# A fitted model's guesses for known or invented materials

Formula; Space group; Method; Refractive index at 589 nm (along c)
RbInSe2; I4/mcm; ML-r2SCAN+rVV10 shifted to the HSE06 gap; 2.62
RbAgYBr5; C2/c; ML-r2SCAN+rVV10 shifted to the HSE06 gap; 1.86
Rb2Sr2CrAg2PoBr9; R3; ML-r2SCAN+rVV10 shifted to the HSE06 gap; 2.14
FrSbF6; R-3; ML-r2SCAN shifted to the HSE06 gap; 1.45
SrZnF5; C2/c; ML-r2SCAN shifted to the HSE06 gap; 1.96
SrMg30ZnO32; P4/mmm; ML-r2SCAN shifted to the HSE06 gap; 1.72
SnGeS2; P2_1; ML-r2SCAN+rVV10 shifted to the HSE06 gap; 3.88
C8H16Ge4I4S4; P4/n; ML-r2SCAN+rVV10 shifted to the HSE06 gap; 2.32
Ho2NiGaSe5; Cmc2_1; ML-r2SCAN shifted to the HSE06 gap; 3.21
Sr4HfZr3U4O24; P-31c; ML-r2SCAN shifted to the HSE06 gap; 1.98
Sn2TeBr2; R-3m; ML-r2SCAN+rVV10 shifted to the HSE06 gap; 3.87
In2Ga3O6N; Imm2; ML-r2SCAN shifted to the HSE06 gap; 2.07
C15H7N5Se; P21; ML-r2SCAN shifted to the HSE06 gap; 2.15
Rb4NpSe4; I-42m; ML-r2SCAN+rVV10 shifted to the HSE06 gap; 2.08
NaSr3Be3(PO3)3F4; R3m; ML-r2SCAN shifted to the HSE06 gap; 1.64
Cs2TaSCl5; I4mm; ML-r2SCAN+rVV10 shifted to the HSE06 gap; 2.01
Cu3VO5; P2_1/m; ML-r2SCAN+U shifted to the HSE06 gap; 2.99
LaTcO5; Cmcm; ML-r2SCAN shifted to the HSE06 gap; 2.31
Si6H4Cl2CuN2S; P21/m; ML-r2SCAN+rVV10 shifted to the HSE06 gap; 2.23
BaNiZrO(PO4)2; Pnma; ML-r2SCAN+U shifted to the HSE06 gap; 1.76
K2MnTiS4; Fddd; ML-r2SCAN+rVV10 shifted to the HSE06 gap; 2.17
CaSO3; Pnma; ML-r2SCAN+U shifted to the HSE06 gap; 1.76
Ca4HgSe5; R3m; ML-r2SCAN+rVV10 shifted to the HSE06 gap; 2.42
ScTi9CrIrO18; C2/c; ML-r2SCAN+U shifted to the HSE06 gap; 2.57
LiBaIrF6; P2_1/c; ML-r2SCAN shifted to the HSE06 gap; 1.62
ZrCr2O8; P-31c; ML-r2SCAN+rVV10 shifted to the HSE06 gap; 2.28
CaSeO4; Pmn2_1; ML-r2SCAN shifted to the HSE06 gap; 1.73
Cs4TeO4; I4/m; ML-r2SCAN shifted to the HSE06 gap; 1.85
KTbS2; R-3m; ML-r2SCAN+rVV10 shifted to the HSE06 gap; 2.15
NaTiF5; P4_2/ncm; ML-r2SCAN shifted to the HSE06 gap; 1.51
Ga18H21N; P-1; ML-r2SCAN+rVV10 shifted to the HSE06 gap; 2.81
TlScMo2O8; P-3m1; ML-r2SCAN shifted to the HSE06 gap; 2.00